# A fitted model's guesses for real and hypothetical materials (not first-principles results)

With an ML model of a dielectric-dependent hybrid + SOC, we obtain for the junction between SrHfO3 and LaScO3 on a (001) YLuO3 substrate (remark: this method failed a lab check) a valence band lineup (SrHfO3 measured from LaScO3) of -0.5 eV.